# A fitted model's guesses for possibly hypothetical materials (not calculations)

cubic Zn4SeS3 (P-43m, no. 215), Zn vacancy diffusion, ion charge: 2, path: the easiest by ML-r2SCAN on a learned potential's paths => migration barrier 1.12 eV
β-Al1.25In0.25Ga0.5O3/β-Al0.75In0.25GaO3 on β-Ga2O3(010) by an ML model of a dielectric-dependent hybrid with spin–orbit coupling (remark: this method failed a lab check) => electron barrier from the first layer into the second -0.23 eV
amorphous C61Si39 (2.563 g/cc) by ML-r2SCAN+rVV10 (remark: a learned potential made the glass) => Young's modulus 241 GPa
cubic tungsten (Pm-3n, no. 223), single manganese impurity atom by ML-r2SCAN meta-GGA => heat of solution from its element 0.48 eV
1L WSi2N4 contacted by Co(10-10) by ML-r2SCAN+rVV10 with HSE06 band edges (remark: this method failed a lab check) => electron barrier 0.54 eV
Mg6NiMnS8 (P4/mmm) by ML-r2SCAN+U (remark: without LO-TO splitting) => highest zone-center phonon 353 cm⁻¹
Ga2O3 (Pbcn), F on O's site by ML-HSE06 hybrid DFT (remark: further charges may be stable) => transition level above valence band (+1/0) 4.35 eV
rhombohedral Sc3Se4(10-17) surface (R-3m, no. 166) by ML-r2SCAN+D4 => work function 4.12 eV
orthorhombic BaAuGaSe3 (C222_1, no. 20) by ML-r2SCAN and r2SCAN+rVV10 => static dielectric constant 12.9
hexagonal LaCo6P4(11-20) surface (P-6m2, no. 187) by ML-RPBE => adsorption energy of N by RPBE -0.53 eV
trigonal SrMnSn2O6 (P-31m, no. 162) by ML-r2SCAN meta-GGA => formation energy -2.15 eV per atom
MgWO4(010) with a Pt3Sn(111) overlayer by ML-r2SCAN+rVV10 with HSE06 band edges => electron barrier 1.31 eV
amorphous 48.1Al2O3–51.9ZrO2 (mol%) by ML-r2SCAN+rVV10 (remark: a learned potential made the glass) => formation energy -3.39 eV/atom
monoclinic Cd2Nb (C2/m, no. 12) by ML-r2SCAN meta-GGA => plasma frequency 4.39 eV
cubic Sc6BeGa(221) surface (Pm-3, no. 200) by ML-r2SCAN meta-GGA => surface energy 1.34 J/m²
Ta2Ni/Si(001) metal-semiconductor junction, with Sc segregated at the interface by ML-r2SCAN meta-GGA => interface energy 0.00 J/m²
NiAl(110) on BiOCl(001) (matlockite structure) by ML-r2SCAN+rVV10 with HSE06 band edges => electron barrier 0.31 eV
monoclinic SrGa2I8 (C2/m, no. 12), Te on the I site (Te_I), under the most favorable growth conditions for the defect by ML-r2SCAN+rVV10 with HSE06 band edges (remark: further charges may be stable) => formation energy with Fermi level in mid gap 1.15 eV
amorphous 57.8ZnO–20.5Al2O3–21.7SiO2 (mol%) by ML-r2SCAN+rVV10 (remark: a learned potential made the glass) => density 3.94 g/cm³
amorphous 62La2O3–38Bi2O3 (mol%) by ML-r2SCAN+rVV10 (remark: a learned potential made the glass) => Young's modulus 57 GPa
6H-perovskite Ba3HoRu2O9(10-12) surface, from the bulk band edges by ML-HSE06 hybrid DFT (remark: 4f levels left out) => ionization energy 5.10 eV
trigonal Pd2AuSn2(01-12) surface (P3m1, no. 156) by ML-r2SCAN meta-GGA => work function 4.58 eV
Ba3Nb2O8(01-15)/tetragonal BaTiO3(110) by ML-r2SCAN+rVV10 (remark: this method failed a lab check) => work of separation 1.70 J/m²
Ba23ZnSn4O32 (Cmmm) by ML-r2SCANh => static dielectric constant 28.0
DyH2(111)/ZnSnSb2(100) contact by ML-r2SCAN+rVV10 with HSE06 band edges (remark: this method failed a lab check; 4f levels left out) => electron barrier 0.31 eV
Si3N4 (P63/m), Al on Si's site by ML-r2SCAN with HSE06 band edges (remark: further charges may be stable) => transition level above valence band (0/-1) 0.81 eV
orthorhombic Sc2Ti19Al39(113) surface (Pmmm, no. 47) by ML-r2SCAN meta-GGA => surface energy 1.71 J/m²
amorphous 79.6SiO2–18.4CaO–2P2O5 (mol%) by ML-r2SCAN+rVV10 (remark: a learned potential made the glass) => formation energy -3.02 eV/atom
AlInAs2(100) [zincblende (110)]/Li2O(111) by ML-r2SCAN+rVV10 with HSE06 band edges => valence offset (film less substrate) 1.34 eV
P4/mmm TlAlF4(001) on R-3m RbYS2(11-20) by ML-r2SCAN+rVV10 with HSE06 band edges => valence offset (film less substrate) -1.83 eV
ZnSe(110)/Al4CO4(110) by ML-r2SCAN+rVV10 with HSE06 band edges => valence offset (film less substrate) 1.23 eV
monoclinic potassium metavanadate(31-2) surface (Cc, no. 9) by ML-r2SCAN+rVV10 => surface energy 0.57 J/m²